ML estimates for materials that may not exist (not first-principles results):

Calculations on K3O12Sb4 in P4/mmm with ML-r²SCAN yield an estimated electronic band gap of 0.00 eV.
With ML-HSE06 + spin-orbit coupling, we obtain for AlP/In0.625Al0.375As0.125P0.875 on GaP(001) (remark: this method failed a lab check) a VBO (first layer − the second layer) of -0.73 eV.
With ML-DD-r2SCANH with spin-orbit coupling, we obtain for YNbO4 in Cc an estimated electronic band gap of 5.81 eV.
Calculations on Ca2Zn2O2TeS in P3m1 with ML-HSE yield an estimated electronic band gap of 1.72 eV.
With ML-r2SCAN+rVV10, we obtain for a-Y45Ge46As9 (at.%) (remark: a learned potential made the glass) a formation energy relative to the pure elements of -0.75 eV atom⁻¹.
With ML-HSEsol, we obtain for Br16Cs4I3NaSn8Te in P1 a formation energy per atom of -1.05 eV atom⁻¹.
With ML-r2SCAN+rVV10, we obtain for BiGa3Se4 in P6_3mc (at 300 K) a k_L (no isotope scattering) of 6.7 W m⁻¹ K⁻¹.
Calculations on the In0.6875Ga0.3125As0.8125P0.1875/cadmium telluride heterojunction, strained to GaAs (001) with ML-HSE06 + spin-orbit coupling (remark: this method failed a lab check) yield a VBO (first layer − the second layer) of -0.42 eV.
With ML-r²SCAN, we obtain for the (20-1) facet of Cd15Hg16O32Sr in C2/m (from the bulk band edges) an IP of 5.46 eV.
With an ML model of a dielectric-dependent hybrid + spin-orbit coupling, we obtain for La0.5Bi0.5ScO3/BiGaO3 on PrScO3(001) (remark: this method failed a lab check) a CBO (second layer − the first layer) of -0.62 eV.
Calculations on the (010) surface of NiGaAl in Pnma with ML-r²SCAN yield a work function of 4.65 eV.
Calculations on K2Rb2Be2SiGeS8 in P-1 (temperature: 300) with ML-r²SCAN yield a directionally averaged lattice thermal conductivity κ_l at 300 K for a monoisotopic composition (Peierls–Boltzmann equation, r2SCAN) of 0.58 W m⁻¹ K⁻¹.
Calculations on Sc4NiSi2 in R-3m with ML-r²SCAN yield a formation energy per atom of -0.63 eV atom⁻¹.
With ML-HSE06 + spin-orbit coupling, we obtain for the In0.0625Ga0.9375As0.6875Sb0.3125/magnesium telluride heterojunction, strained to InP (110) (remark: this method failed a lab check) a CBO (second layer − the first layer) of 0.91 eV.
With ML-r2SCAN+rVV10 with HSE06 band edges, we obtain for the BaPd(010) (Cmcm)/tellurium trioxide (01-12) (R-3c) interface (remark: this method failed a lab check) a Schottky barrier Φ_n of -0.06 eV.
With ML-r2SCAN+rVV10, we obtain for amorphous Y69Hf21Al10 oxide (remark: a learned potential made the glass) an elastic modulus of 121 GPa.
With ML-r2SCAN with HSE06's shift, we obtain for a-(Na2O)0.5(Ta2O5)0.44(Sc2O3)0.06 (remark: a learned potential made the glass; this method failed a lab check) an estimated Tauc gap of 4.92 eV.
Calculations on palladium disulfide monolayer/nickel(100) with ML-r2SCAN+rVV10 with HSE06 band edges (remark: this method failed a lab check) yield a Schottky barrier Φ_n of 0.80 eV.
Calculations on the Zr3Ga2/aluminum phosphide (110) interface with ML-r2SCAN with HSE06 band edges (remark: this method failed a lab check) yield a Schottky barrier Φ_n of 0.49 eV.
Calculations on amorphous Sn31S29Mo25Se15 with ML-r2SCAN+rVV10 (remark: a learned potential made the glass) yield a formation energy relative to the pure elements of -0.34 eV atom⁻¹.
With ML-r2SCAN with HSE06 band edges, we obtain for Sm substituting for Ge in Ge5Si11 in P1 (remark: further charges may be stable; 4f levels left out) a transition level ε(-1/0) measured from the VBM of 0.23 eV.
Calculations on a-SiO2/a-HfO2 (oxide layer: 75% Be + 25% Y) with ML-r²SCAN (remark: a learned potential made the glass; this method failed a lab check; the HfO2 is largely crystalline) yield a change in threshold voltage of -0.070 V.
With ML-HSE, we obtain for an oxygen monovacancy (VO) in magnesium metaborate in P2_1 (remark: further charges may be stable) a transition level ε(0/+1) measured from the VBM of 3.99 eV.
Calculations on the (100) facet of GeMnO6Ti in P4_2nm (from the bulk band edges) with ML-r2SCAN+U yield an IP of 8.01 eV.
With ML-r2SCAN+rVV10, we obtain for a-Al2O3–Ta2O5 (94 mol% Al2O3, 6 mol% Ta2O5) (remark: a learned potential made the glass) an elastic modulus of 161 GPa.
Calculations on a-Ge18Te22Se60 (at.%) with ML-r2SCAN with HSE06's shift (remark: a learned potential made the glass; this method failed a lab check) yield an estimated Tauc gap of 1.25 eV.
Calculations on a silver(111) coating on strontium orthotitanate (001) with ML-r2SCAN+rVV10 with HSE06 band edges yield a Schottky barrier Φ_n of 1.42 eV.
With ML-r2SCAN with hybrid band edges, we obtain for a-Si0.9Lu0.1O1.95 in contact with molybdenum diselenide monolayer (remark: a learned potential made the glass; this method failed a lab check) an electron injection barrier of 2.44 eV.
With ML-r²SCAN, we obtain for Sr4In2CoSi6Rh7 in Pmm2 a formation energy per atom of -0.78 eV atom⁻¹.
Calculations on AlAsGaP in Pmm2 (at 300 K) with ML-r²SCAN yield a k_L (no isotope scattering) of 41 W m⁻¹ K⁻¹.
Calculations on Cs3O16Ru8 in C2/m with ML-r²SCAN yield an estimated electronic band gap of 0.00 eV.
Calculations on a nitrogen dopant on a chromium site (NCr) in CrNdS3 in P2_1/c with ML-HSE (remark: further charges may be stable; 4f levels left out) yield a transition level ε(-1/0) measured from the VBM of 1.00 eV.